The numbers that follow are not calculations or measurements: all are machine-learned estimates of what the specified method would give. Some random noise has been added.

The ML-HSE06 prediction for the E$_{bind}$ (isolated defects minus complex) for neutral defects of a palladium substitutional complexed with interstitial vanadium in diamond cubic Si is 1.7 eV.
Our ML-r²SCAN estimate of the energy of segregation (dopant at the optimal interface site minus dopant in the semiconductor) for the Pd/SiGe(100) heterointerface hosting one Cu atom in an interstitial position (remark: an idealized interface) is -2.2 eV.
For the binding energy of the complex (neutral pair from neutral constituents, energy cost of separating the pair) of interstitial Mn next to interstitial Na in zinc-blende SiGe (F-43m, an ordered alloy), ML-HSE06 yields 0.98 eV.
The table lists the ML-HSE06 complex binding energy (energy released on pairing) for neutral pair from neutral constituents for the complex formed by palladium in an interstitial position and a zinc vacancy in wurtzite ZnO as 4.72 eV.
Within ML-HSE06, the binding energy (positive if they attract) (between neutral defects) for the (Zr_i–H_i) defect complex in zinc-blende Si0.5Ge0.5 (F-43m, modeled as an ordered alloy) comes to 1.63 eV.
